Estimates, from a fitted model

For each compound: ML-estimated band gap [eV]; ML-estimated highest phonon frequency [cm-1]
BN₀.₉₈₂₈Cl₀.₀₁₇₂ 6.15 1300
Zn₃Na₂S₄ [Fmmm] 3.56 370
Ta₃KSe₂O₁₂ 3.98 980
Zr₅Ba₆S₁₆ 1.49 410
EuAg₂SiS₄ 2.27 500
Y₁.₂₅In₀.₇₅O₃ 4.14 640
Be₀.₃Cd₀.₇Tl₂SnSe₄ 1.33 380
FeCs₂Cl₄ 3.13 290
CuInS4 1.47 450
Tl₂La₈S₁₅ 2.25 340
Zn₃NaCs₃Te₄Se 2.33 230
Nd2Ti2Se0.56O6.44 2.09 740
RbGeAuS3 2.48 430
Na2Cd3(SO3)4 4.85 1000
Sr₀.₁Ca₀.₉O 6.54 440
As₄V₃O₁₅ 2.08 990
SiPt₂S₆ 1.45 480
K₀.₄Cs₃.₆BaS₄HO₀.₅ 2.60 1100
MnBaGe₂O₇ 2.56 880
Ge₀.₉Sn₀.₁S 1.51 340
KEr2GaS7 2.69 420
Ge₀.₁Sn₀.₉O₂ 3.84 810
NaAsSe₂O₇ 4.64 920
Ga₃Rb₃Ge₇Se₂₀ 2.28 330